* Bi2CrRhO6 (P212121): ML-r²SCAN+U splitting between the top valence band and the next same-spin band 0.008 eV
* Sr2NiTeO6 (I4/m): ML-r²SCAN+U splitting between the top valence band and the next same-spin band 0.035 eV